Estimated by a model fitted to DFT

MgPd(100)/Er(0001) interface by surrogate r2SCAN+rVV10 -> work of separation W_sep 3.6 J m⁻²
Pt(100)/SrZn2As2(10-11) interface by surrogate r2SCAN+rVV10 (remark: this method failed a lab check: work of separation) -> work of separation W_sep 2.4 J m⁻²
cubic ZrO2(110)/NaMgF3(010) interface by surrogate r2SCAN+rVV10 -> work of separation W_sep 1.3 J m⁻²
GaSb(110)/RbTbS2(10-14) interface by surrogate r2SCAN+rVV10 -> work of separation W_sep 0.4 J m⁻²
CoPt(101)/Fe3Al2Si4(001) interface by surrogate r2SCAN+rVV10 -> work of separation W_sep 4 J m⁻²
NiSi2(111)/YAg(111) interface by surrogate r2SCAN+rVV10 -> work of separation W_sep 2.5 J m⁻²
Im-3m W(100) on Pnma Nb2C(100) by surrogate r2SCAN+rVV10 -> work of separation W_sep 5.9 J m⁻²
Li(110)/SrCaSi(100) interface by surrogate r2SCAN+rVV10 (remark: this method failed a lab check: work of separation) -> work of separation W_sep 0.9 J m⁻²
GaF3(11-20)/SrCl2(111) interface by surrogate r2SCAN+rVV10 -> work of separation W_sep 0.5 J m⁻²
Pmc21 AlGaN2(110) [wurtzite (10-10)] on Immm LiC(101) by surrogate r2SCAN+rVV10 -> work of separation W_sep 1.1 J m⁻²
Hf2Si(101)/Sn(110) interface by surrogate r2SCAN+rVV10 -> work of separation W_sep 2.6 J m⁻²
Co(0001) on GaN(10−10) (wurtzite structure) by surrogate r2SCAN+rVV10 (remark: this method failed its lab check) -> work of separation W_sep 2.4 J m⁻²
LaZn5(0001)/TbHg(111) interface by surrogate r2SCAN+rVV10 -> work of separation W_sep 2.5 J m⁻²
Hf2Si(211)/ZrN(100) interface by surrogate r2SCAN+rVV10 -> work of separation W_sep 2.3 J m⁻²
P4/mmm CuAu(001) on Pm-3m YPt3(100) by surrogate r2SCAN+rVV10 -> work of separation W_sep 4.7 J m⁻²
MnPt(110)/Ir3Si4(100) interface by surrogate r2SCAN+rVV10 -> work of separation W_sep 3.5 J m⁻²
Ag2F(10-10)/Ga(111) interface by surrogate r2SCAN+rVV10 -> work of separation W_sep 1.7 J m⁻²
Pm-3m TiIr3(110) on P63/mmc Ta2GaC(0001) by surrogate r2SCAN+rVV10 -> work of separation W_sep 6.4 J m⁻²
Ni(111)/BaF2(111) interface by surrogate r2SCAN+rVV10 (remark: this method failed a lab check: work of separation) -> work of separation W_sep 0.6 J m⁻²
Mg2NF(001)/Bi2OS2(001) interface by surrogate r2SCAN+rVV10 -> work of separation W_sep 0.8 J m⁻²
P-3m1 Ta2C(0001) on P4/mmm CoPt(101) by surrogate r2SCAN+rVV10 -> work of separation W_sep 5.3 J m⁻²
PtSn(10-10)/Co2FeAl(110) interface by surrogate r2SCAN+rVV10 -> work of separation W_sep 2.8 J m⁻²
P-6m2 MoC(10-10) on I-42d AgInSe2(110) by surrogate r2SCAN+rVV10 (remark: this method failed a lab check: work of separation) -> work of separation W_sep 1.2 J m⁻²
hexagonal Si3N4(10-10)/Bi2GeTe4(0001) interface by surrogate r2SCAN+rVV10 -> work of separation W_sep 0.7 J m⁻²